Calculated results with some random noise added

{"formula": "wurtzite GaN", "sg": "P6₃mc, No. 186", "case": "Sn_Ga–P_N", "xc": "approximate HSE", "pairing energy (neutral defects, energy released on pairing) [eV]": 0.02}
{"formula": "monoclinic HfO₂", "sg": "P2₁/c, No. 14", "case": "F_O–Ca_Hf", "xc": "approximate HSE", "remark": "the host may rearrange around Ca_Hf–F_O(+1); the host may rearrange around Ca_Hf(0)", "pairing energy ((Ca_Hf-F_O)⁺¹ formed from Ca_Hf⁰ + F_O⁺¹, energy released on pairing) [eV]": 0.38}